Machine-learning estimates, not calculations

Si, substitutional Al atom complexed with a substitutional Zn atom
functional: ML-predicted HSE06
binding energy (positive if they attract) (Fermi level at mid-gap): 0.63 eV

beta-SiC, Al dopant on a Si site complexed with a Mg dopant on a Si site
functional: ML-estimated HSE06
binding energy (positive if they attract) (between neutral defects): 0.33 eV

2H-WS2, Be dopant on a W site complexed with a Fe dopant on a W site
functional: ML-HSE06
binding energy (positive if they attract) (Be_W(-3) + Fe_W(0) → Be_W–Fe_W(-3)): 0.02 eV

zinc oxide ZnO, Li dopant on a Zn site complexed with a Mo dopant on a Zn site
functional: estimated HSE06
binding energy (positive if they attract) (Li_Zn(-1) + Mo_Zn(+2) → Li_Zn–Mo_Zn(+1)): 1.02 eV

molybdenite (MoS2) [P6_3/mmc], W dopant on a Mo site complexed with the K interstitial
functional: ML-predicted HSE06
binding energy (positive if they attract) (W_Mo(0) + K_i(+1) → W_Mo–K_i(+1)): -0.07 eV

InGaZnO4 [P2/m], Sc on Zn's site next to Se on O's site, an ordered alloy
functional: estimated HSE06
binding energy (positive if they attract) (Sc_Zn(+1) + Se_O(+2) → Sc_Zn–Se_O(+3)): -0.65 eV

monoclinic ZrO2 [P21/c], C on Zr's site next to interstitial O
functional: ML-predicted HSE06
binding energy (positive if they attract) (C_Zr(-4) + O_i(-2) → C_Zr–O_i(-6)): -0.47 eV

ceria (CeO2), Ge dopant on a Ce site complexed with the Li interstitial
functional: estimated HSE06
binding energy (positive if they attract) (Ge_Ce(0) + Li_i(+1) → Ge_Ce–Li_i(+1)): 0.57 eV